Machine-learning estimates, not calculations

HfZrO4 (Pc), La on Zr's site next to Mg on Zr's site, an ordered alloy
functional: ML-HSE06
remark: shallow levels aren't counted
double donor level (2+/1+) above Ev: 0.4 eV

monoclinic InGaZnO4 (IGZO) (No. 10), pair made of an indium-on-zinc antisite defect and niobium on the zinc site, alloy with ordered site occupancy
functional: ML-predicted HSE06
remark: shallow levels aren't counted
transition level (4+/3+) above Ev: 1.82 eV

rutile tin dioxide (No. 136), pair made of silicon on the tin site and a tin vacancy defect
functional: ML-HSE06
remark: shallow levels aren't counted
transition level (3-/4-) above Ev: 2.61 eV

wurtzite zinc oxide, pair made of arsenic on the zinc site and boron on the zinc site
functional: estimated HSE06
remark: shallow levels aren't counted
triple donor level (3+/2+) above Ev: 0.98 eV

monoclinic ZrO2 (P21/c), F on O's site next to interstitial N
functional: ML-HSE06
remark: shallow levels aren't counted
triple donor level (3+/2+) above Ev: 1.85 eV

monoclinic hafnium oxide (No. 14), pair made of barium on the hafnium site and the nitrogen interstitial
functional: ML-HSE06
remark: shallow levels aren't counted
transition level (1-/3-) above Ev: 3.22 eV

alpha-alumina, pair made of niobium on the aluminum site and silicon on the aluminum site
functional: ML-estimated HSE06
remark: shallow levels aren't counted
double donor level (2+/1+) above Ev: 4.59 eV

cubic BAs (F-43m), As on B's site next to Mn on B's site
functional: ML-estimated HSE06
remark: shallow levels aren't counted
donor level (1+/0) above Ev: 1.23 eV

wurtzite gallium nitride (No. 186), pair made of lanthanum on the gallium site and a nitrogen vacancy defect
functional: ML-estimated HSE06
remark: shallow levels aren't counted
acceptor ionization energy (0/1-): 3.11 eV

4H-silicon carbide, pair made of iodine on the carbon site and magnesium on the silicon site
functional: estimated HSE06
remark: shallow levels aren't counted
acceptor ionization energy (0/1-): 2.68 eV

cubic yttrium oxide (No. 206), pair made of manganese on the yttrium site and an yttrium vacancy defect
functional: ML-HSE06
remark: shallow levels aren't counted
donor level (1+/0) above Ev: 1.6 eV

CuAu-I ordered InGaAs2 (No. 115), pair made of lanthanum on the indium site and an indium vacancy defect, alloy with ordered site occupancy
functional: ML-estimated HSE06
remark: shallow levels aren't counted
acceptor ionization energy (0/1-): 0.14 eV

zinc-blende SiGe (F-43m), P on Ge's site next to interstitial Fe, an ordered alloy
functional: estimated HSE06
remark: shallow levels aren't counted
double donor level (2+/1+) above Ev: 0.13 eV

sphalerite-type cadmium telluride, pair made of calcium on the cadmium site and a cadmium vacancy defect
functional: ML-estimated HSE06
remark: shallow levels aren't counted
transition level (0/2-) above Ev: 0.64 eV

beta-silicon nitride (No. 176), pair made of carbon on the nitrogen site and carbon on the silicon site
functional: ML-estimated HSE06
remark: shallow levels aren't counted
transition level (1-/3-) above Ev: 4.92 eV

zinc-blende gallium arsenide, pair made of indium on the gallium site and the nickel interstitial
functional: ML-estimated HSE06
remark: shallow levels aren't counted
double donor level (2+/1+) above Ev: 0.01 eV

ceria (CeO2), pair made of titanium on the cerium site and the iron interstitial
functional: ML-HSE06
remark: shallow levels aren't counted
transition level (4+/3+) above Ev: 1.03 eV

low quartz (silica), pair made of an oxygen vacancy defect and the fluorine interstitial
functional: ML-estimated HSE06
remark: shallow levels aren't counted
transition level (1+/1-) above Ev: 4.61 eV

bixbyite scandium oxide, pair made of aluminum on the scandium site and molybdenum on the scandium site
functional: surrogate HSE06
remark: shallow levels aren't counted
double donor level (2+/1+) above Ev: 2.69 eV

zircon (ZrSiO4), pair made of magnesium on the silicon site and molybdenum on the zirconium site
functional: ML-HSE06
remark: shallow levels aren't counted
acceptor ionization energy (0/1-): 3.44 eV

wurtzite aluminum nitride, pair made of magnesium on the aluminum site and the chlorine interstitial
functional: ML-estimated HSE06
remark: shallow levels aren't counted
acceptor ionization energy (0/1-): 3.74 eV

cubic diamond (carbon), pair made of substitutional boron and the hydrogen interstitial
functional: ML-predicted HSE06
remark: shallow levels aren't counted
double acceptor level (1-/2-) above Ev: 5.05 eV

diamond cubic Si (Fd-3m), interstitial Co next to interstitial Fe
functional: surrogate HSE06
remark: shallow levels aren't counted
donor level (1+/0) above Ev: 1.02 eV

β-gallium oxide (No. 12), pair made of iron on the gallium site and the fluorine interstitial
functional: ML-HSE06
remark: shallow levels aren't counted
donor level (1+/0) above Ev: 0.67 eV